We used a machine-learned model to estimate what the named method would give for every value below; these are not calculations or measurements. Some random noise has been added.

Note that the ML-estimated r2SCAN dopant segregation energy (positive if the dopant prefers the semiconductor interior to every interface site) for Ni3Ge on Ge(001) with a single Nb interstitial at the interface (remark: an idealized interface) is -2.4 eV.
If you need the defect-defect binding energy for Si at a site normally held by Te in the first coordination shell of substitutional Se on the Te site in zinc-blende ZnTe (remark: all defects neutral), ML-estimated HSE06 gives 0.0 eV.
Result for the W interstitial where MoAl5 (relaxed from COD 1522874) meets Si(111) (remark: an idealized interface), ML-estimated r2SCAN level, interface segregation energy: -2.7 eV.
Turning to the TiN(001)/N-ended ε-Fe2N-type Ta2N(-12-11) boundary decorated with 1.2e15 O atoms per square centimetre (remark: not checked against measurements), the ML-estimated r2SCAN relaxed work of separation (impurity left on the energetically preferred surface) amounts to about 1.3 J/m2.
The ML-estimated HSE06 functional places the trap binding energy (last interstitial only, all species neutral, positive if trapped) for an interstitial Mo atom added to a cluster of two Se substituted next to a vacancy in Ge (Fd-3m) at about 2.5 eV.
Based on ML-estimated r2SCAN, the segregation energy for Se on a host lattice site at the interface that SiGe3(001) forms with amorphous Ta0.8Zr0.2O2.4 (remark: an idealized interface; a learned potential made the glass) is estimated at -1.4 eV.
Our ML-estimated r2SCAN estimate of the interfacial dopant segregation energy for substitutional Ge at the buried interface of Ir (fcc)-covered Si(110) (remark: an idealized interface) is 0.2 eV.
